Estimates for ideal, clean interfaces

With surrogate r2SCAN+rVV10, we obtain for a film of R-3c GaF3(01-12) on P21/c TaON(100) a work of separation W_sep of 1.96 J/m².
Calculations on a film of P42/mnm CrO2(100) on Pm-3m MgAu(100) with surrogate r2SCAN+rVV10 yield a work of separation W_sep of 2.77 J/m².
With surrogate r2SCAN+rVV10, we obtain for P-3m1 ZrTe2(0001) on Fm-3m LiF(100) (remark: this method failed a lab check: work of separation) a work of separation W_sep of 0.2 J/m².
With surrogate r2SCAN+rVV10, we obtain for a film of Immm V3B4(112) on Pmmn Cu3Al(021) a work of separation W_sep of 3.15 J/m².
Calculations on a film of Pbam Ru5Si3(010) on P63/mcm Hf5Si3(10-10) with surrogate r2SCAN+rVV10 yield a work of separation W_sep of 4.95 J/m².
Calculations on Pnma SrSnO3(001) on C2/m Gd3BiO3(100) with surrogate r2SCAN+rVV10 yield a work of separation W_sep of 2.1 J/m².
With surrogate r2SCAN+rVV10, we obtain for Cmce CoGe2(111) on R32 Ni3S2(01-12) a work of separation W_sep of 2.38 J/m².
Calculations on PtSi(111) (MnP structure) covered by Li(110) with surrogate r2SCAN+rVV10 (remark: this method has passed no lab check, and failed one on pairs that react) yield a work of separation W_sep of 2.48 J/m².